Surrogate-model predictions

## monoclinic Ga2O3, complex of Zn on the Ga site and an O interstitial
estimated HSE06 results
remark: shallow levels aren't counted
transition level above valence band (0/-1): 2.09 eV

## theta-Al2O3, nearest-neighbour configuration of Ta on the Al sublattice and B substituting for Al
surrogate HSE06 results
remark: shallow levels aren't counted
+2/+1 ionization level above the VBM: 4.03 eV

## Y3Al5O12 (Ia-3d), interstitial Fe atoms in charge state +2, garnet
ML-predicted r2SCAN results
rate-limiting migration barrier: 0.82 eV

## α-quartz SiO2, Ba_Si-Zr_Si pair
estimated HSE06 results
remark: shallow levels aren't counted
0/-1 charge-state transition energy above the VBM: 2.98 eV